# Output of a DFT surrogate for real and hypothetical materials

Q: What does ML-r²SCAN+U give for Mo(SO$_4$)S (No. 129)?
A: The effective mass (holes) is 1.93 m_e.

Q: What does ML-r²SCAN+rVV10 give for KHTeO3 (C2/c)?
A: The effective mass (holes) is 2.34 m_e.